Estimated by a model fitted to DFT

- P6422 TaSi2(0001) on P63/mcm Hf5Al3N(0001): ML-r²SCAN+rVV10 work of separation 3.83 J/m²
- P-3m1 PdTe2(0001) on Im-3m Mo(110): ML-r²SCAN+rVV10 work of separation 2.61 J/m²